ML-HSE06 with spin–orbit coupling gives the interface of InGaAs (In fraction 0.375) with HgMgS (Hg fraction 0.1875) (substrate: InP(001)) (remark: this method failed a lab check) a conduction band offset Ec(Hg0.1875Mg0.8125S) − Ec(In0.375Ga0.625As) of 0.6 eV.
ML-DFT-r2SCAN predicts that Sr5VN5 (Pbcm) has a total (electronic + ionic) dielectric constant of 17.
ML-DFT-r2SCAN gives Ti4Si2Ni7Sn2 (Pm) a formation energy per atom of -0.5 eV per atom.
ML-r2SCAN+U on a learned potential's paths gives migration of the oxygen vacancy in La2Mn2O7 (Fd-3m) (ion charge: -2, path: the easiest) a migration energy ΔEm of 0.8 eV.
ML-DFT-r2SCAN gives La3VN5 (I4/mcm) a resistivity ρ at 300 K of 118 uOhm cm.
ML-DFT-HSE06 predicts that iron on the magnesium site in MgZnSe2 (Cm) (remark: further charges may be stable) has a (+/0) CTL above the VBM of 0.7 eV.
ML-DFT-r2SCAN gives (Dy,Li)Ox-inserted amorphous SiO2/HfO2 (inserted cations: 50% Dy, 50% Li) (remark: a learned potential made the glass; this method failed a lab check; the HfO2 is largely crystalline) a shift in threshold voltage of -0.68 V.
ML-r2SCAN+U predicts that Ca3ScFeO6 (R-3c) has a compression modulus of 131 GPa.
ML-HSE06+D3 predicts that BaInSbSe (R3m) has an estimated Eg of 0.8 eV.
ML-DFT-r2SCAN gives Y3S4 (P63/m) a compression modulus of 60 GPa.
ML-r2SCAN+rVV10 predicts that MgIn2S4 (100) with a Rb2Se3 (010) overlayer (remark: this method failed a lab check) has a work of separation (WoS) of 0.6 J/m^2.
ML-DFT-r2SCAN gives K3PaNp2N6 (Cm) a formation energy per atom of -1.2 eV per atom.
ML-DFT-r2SCAN gives CoAuIn2 (Ama2) a shear modulus μ of 34 GPa.
ML-r2SCAN+rVV10 with HSE06 band edges predicts that Ti (0001) on CaSb2O6 (10-12) (remark: this method failed a lab check) has a φBn of 0.3 eV.
ML-DFT-r2SCAN predicts that Li10Mg3Ca7N10 (Pmn21) has a shear modulus μ of 61 GPa.
ML-r2SCAN+rVV10 predicts that bilayer SnTeS4 (remark: this method failed a lab check) has a reversible work of separation per unit interface area of 0.25 J/m^2.